Rough figures, taken from calculations and perturbed at random

Formula & Symmetry & System & Functional & Remark & Result \\
\hline
3C-GaP & - & P vacancy and the Si_Ga substitutional defect on neighbouring sites & approximate HSE06 & Si_Ga–v_P can rearrange into a lower defect; v_P can rearrange into a lower defect & defect-pair binding energy for Si_Ga(+1) + v_P(-1) → Si_Ga–v_P(0) 0.52 eV \\
ZrO2 & P21/c & migration of interstitial ruthenium, monoclinic, charge +1, unpaired electrons: 1 & approximate HSE06 & - & migration barrier (within the (1 0 0) plane) 2.8 eV \\
alpha-quartz SiO2 & P3221 & S_O-F_i pair & approximate HSE06 & F_i can rearrange into a lower defect & binding energy for E_F pinned at mid-gap 0.86 eV \\
rutile TiO2 & P42/mnm & complex of fluorine on the oxygen site and a Nb_Ti substitution & approximate HSE06 & sensitive to the host's soft mode & transition level above valence band (+1/0) 3.35 eV \\
HfZrO4 & Pc & substitutional lanthanum on the zirconium sublattice, an ordered alloy & approximate HSE06 & - & distance of the 0/-1 level below the conduction band 5.35 eV \\
zinc-blende GaAs & F-43m & substitutional C on the As site immediately neighbouring the B-on-Ga substitution & approximate HSE06 & - & binding energy (positive if they attract) (between neutral defects) -0.5 eV \\
wurtzite GaN & - & B_Ga-Mg_Ga pair & approximate HSE06 & - & ε(0/-1) referenced to the valence band edge 1.15 eV \\
beta-Si3N4 & P63/m & one O atom in place of a host N atom next to O occupying one N site & approximate HSE06 & the host may rearrange around O_N–O_N(-2) & transition level for 0/-2 relative to the VBM 4.92 eV \\
GeO2 & P3121 & migration of interstitial Br, α-quartz, charge -1 & approximate HSE06 & - & migration enthalpy (along [0 0 1]) 0.02 eV \\
Au & Fm-3m & In_Au–V_Au pair, fcc & approximate r2SCAN & - & migration barrier (in all three dimensions) 0.59 eV \\
cubic Sc2O3 & Ia-3 & nearest-neighbor pair of F substituting for O and an Al_Sc substitution & approximate HSE06 & - & neutral-state association energy 0.2 eV \\
Ir & Fm-3m & He in interstitial configuration, fcc & approximate r2SCAN & - & diffusion barrier (in all three dimensions) 0.12 eV \\
monoclinic HfO2 & - & N_O-Nb_Hf complex & approximate HSE06 & - & binding energy of the pair in charge state 0 0.69 eV \\
monoclinic Ga2O3 & - & C on O's site next to In on Ga's site & approximate HSE06 & C_O–In_Ga(+4) may not be converged; C_O(+5) may not be converged & binding energy at E_F = the host's own trapped hole's level -0.99 eV \\
diamond-cubic Ge & - & interstitial F directly beside C on the Ge sublattice & approximate HSE06 & - & binding energy for C_Ge(0) + F_i(-1) → C_Ge–F_i(-1) 0.03 eV \\
2H-MoS2 & P63/mmc & P_S-V_S pair & approximate HSE06 & P_S–v_S(-3) has its parts in two layers & binding energy (positive if they attract) (P_S(-1) + v_S(-2) → P_S–v_S(-3)) -0.32 eV \\
sphalerite ZnTe & - & P substituting for Te beside Al at a Zn site & approximate HSE06 & - & binding energy of the neutral pair 2.78 eV \\
ZnO & - & Ca_Zn with a neighbouring V_Zn in the -2 charge state, wurtzite & approximate HSE06 & - & migration barrier (within the (0 0 1) plane) 1.12 eV \\
zinc-blende BAs & - & nearest-neighbour pair of the Be_B substitutional defect and a vacant As site & approximate HSE06 & Be_B–v_As can rearrange into a lower defect; v_As(+1) can rearrange into a lower defect & binding energy of the complex formed via Be_B(-1) + v_As(+1) → Be_B–v_As(0) 1.33 eV \\
Cu2O & - & mobile interstitial Ti carrying total charge +2, cuprite & approximate HSE06 & At the lowest form or the saddle a carrier is only weakly bound, and spreads over much of the supercell; The lowest form's or the saddle's largest moves, in the smaller cell and then in HSE06, add up to over 0.8 Å, so HSE06's value is less sure; At the highest saddle the closed shell isn't the lowest electronic state & long-range migration barrier (in all three dimensions) 0.67 eV \\
bixbyite Y2O3 & - & vacancy of O next to a vacancy of Y & approximate HSE06 & the host may rearrange around v_O–v_Y(+3); the host may rearrange around v_Y(+1) & complex binding energy, v_O(+2) + v_Y(+1) → v_O–v_Y(+3) 0.74 eV \\
bixbyite In2O3 & Ia-3 & 1NN complex of the W_In substitutional defect with the Hf_In substitutional defect & approximate HSE06 & Hf_In–W_In(+4) may not be converged & binding energy (positive if they attract) (Hf_In(+1) + W_In(+3) → Hf_In–W_In(+4)) -0.91 eV \\
bulk 2H-WSe2 & - & substitutional Nb on the W sublattice next to a missing Se atom & approximate HSE06 & - & binding energy (positive if they attract) (between neutral defects) -0.37 eV \\
4H-SiC & - & Mg replacing a Si atom beside Mg substituting for Si & approximate HSE06 & Mg_Si–Mg_Si can rearrange into a lower defect & stabilization energy of the pair in Mg_Si(0) + Mg_Si(+1) → Mg_Si–Mg_Si(+1) -0.09 eV \\